Output of a DFT surrogate for materials that may not exist (not calculations).

Calculations on RbAgRhCl6 (space group #149) with ML-r2SCAN+rVV10 yield a plasma frequency of 0.63 eV.

Calculations on the (10-11) facet of Sr4Ni3O9 (space group #150) with ML-RPBE yield an adsorption energy of H by RPBE of -1.83 eV.

Calculations on the (01-18) facet of Mn9Ge8C2N9 (space group #166) with ML-r2SCAN yield a surface energy of 0.92 J/m2.

With ML-r2SCAN+rVV10 with HSE06 band edges, we obtain for Pnna GeAsSe(001) covered by Fm-3m LiF(100) a valence offset (film less substrate) of -3.41 eV.

With an ML model of a dielectric-dependent hybrid + SOC, we obtain for the Sr0.5Ca0.5SnO3/Sr0.5Pb0.5Hf0.75Ti0.25O3 heterojunction, (001) orientation, at the in-plane lattice constant of BaSnO3 (remark: this method failed a lab check) an electron barrier from the first layer into the second of 0.89 eV.

With ML-r2SCAN+rVV10, we obtain for the Tl(0001)–Bi2Se3 monolayer interface a unrelaxed work of separation of 0.52 J/m².

With ML-HSE06, we obtain for the (01-15) facet of Mg5OS4 (space group #166) (from the bulk band edges) an ionization potential of 5.80 eV.

With ML-r2SCAN, we obtain for Zr3Ni2GeO10 (space group #63) (300 K) an isotopically pure lattice thermal conductivity of 7.8 W/(m K).